Surrogate-model predictions

surrogate r2SCAN+rVV10 run on tetragonal K₂MgH₄ (001) on cubic PbTe (100) finished: W_sep = 0.26 J/m2
surrogate r2SCAN+rVV10 run on bcc Cr (111) on cubic Mo₃Ga (100) finished: W_sep = 4.68 J/m2
surrogate r2SCAN+rVV10 run on P-31m Ta2N(10-10) on R-3m BaTiF6(01-12) (remark: this method failed a lab check: work of separation) finished: W_sep = 1.23 J/m2
surrogate r2SCAN+rVV10 run on fcc Ni (100) on cubic Lu₂Ti₂O₇ (110) (remark: this method failed a lab check: work of separation) finished: W_sep = 1.09 J/m2
surrogate r2SCAN+rVV10 run on orthorhombic Rb₂P₃ (111) on orthorhombic Cs₂S₃ (110) finished: W_sep = 0.31 J/m2
surrogate r2SCAN+rVV10 run on cubic Ta₃Al₂C (100) on B2 HoRh (100) finished: W_sep = 4.82 J/m2
surrogate r2SCAN+rVV10 run on hexagonal AuSn (0001) on TaN (10-10) [P-6m2] finished: W_sep = 1.13 J/m2
surrogate r2SCAN+rVV10 run on hexagonal ScB₂ (0001) on tetragonal BaSe₃ (100) (remark: this method failed a lab check: work of separation) finished: W_sep = 3.83 J/m2
surrogate r2SCAN+rVV10 run on Pm-3m ScAl3(110) on Pm-3m VTc(111) finished: W_sep = 4.35 J/m2
surrogate r2SCAN+rVV10 run on rutile IrO₂ (110) on trigonal SrMg₂N₂ (10-11) (remark: this method failed a lab check: work of separation) finished: W_sep = 1.81 J/m2
surrogate r2SCAN+rVV10 run on R-3m PdCoO2(01-15) on Cmcm HfSi2(021) finished: W_sep = 3.29 J/m2
surrogate r2SCAN+rVV10 run on C15 YNi₂ (111) on hexagonal ScB₂ (10-11) finished: W_sep = 3.22 J/m2